Estimated by a model fitted to DFT

{"formula": "Pnma Ni2Si(100) on P63/mmc Cr2AlC(0001)", "xc": "ML-r2SCAN+rVV10", "ideal work of separation (W_sep) [J/m^2]": 4.59}
{"formula": "I4/mmm In(101) on R-3m Bi2Te3(0001)", "xc": "ML-r2SCAN+rVV10", "remark": "this method failed a lab check: work of separation", "ideal work of separation (W_sep) [J/m^2]": 0.42}
{"formula": "PtGe (001)/Sb (0001)", "xc": "ML-r2SCAN+rVV10", "ideal work of separation (W_sep) [J/m^2]": 0.84}
{"formula": "Au (111)/AgScSe2 (10-10)", "xc": "ML-r2SCAN+rVV10", "remark": "this method failed a lab check: work of separation", "ideal work of separation (W_sep) [J/m^2]": 1.1}
{"formula": "LaInO3 (001) (orthorhombic perovskite type) with a W (110) overlayer", "xc": "ML-r2SCAN+rVV10", "remark": "this method failed a lab check: a work of adhesion's change between two substrates", "separation work [J/m^2]": 2.75}
{"formula": "Fd-3m LiZn(100) on P63/mmc Sr(0001)", "xc": "ML-r2SCAN+rVV10", "ideal work of separation (W_sep) [J/m^2]": 1.06}
{"formula": "LaRh2 (100)/TiAl3 (001)", "xc": "ML-r2SCAN+rVV10", "ideal work of separation (W_sep) [J/m^2]": 4.18}
{"formula": "I-42d CuPN2(101) on I-42m Cu2CdSnTe4(001)", "xc": "ML-r2SCAN+rVV10", "ideal work of separation (W_sep) [J/m^2]": 1.47}
{"formula": "Cmcm ZrSi2(021) on P21/c Bi2O3(010)", "xc": "ML-r2SCAN+rVV10", "remark": "this method failed a lab check: work of separation", "ideal work of separation (W_sep) [J/m^2]": 0.84}
{"formula": "YPt3 (100)/In (101)", "xc": "ML-r2SCAN+rVV10", "ideal work of separation (W_sep) [J/m^2]": 3.34}
{"formula": "Ge3N4 (10-10)/CuInSe2 (110)", "xc": "ML-r2SCAN+rVV10", "ideal work of separation (W_sep) [J/m^2]": 1.52}
{"formula": "Pt2Si (100)/CsPbCl3 (100)", "xc": "ML-r2SCAN+rVV10", "remark": "this method failed a lab check: work of separation", "ideal work of separation (W_sep) [J/m^2]": 0.67}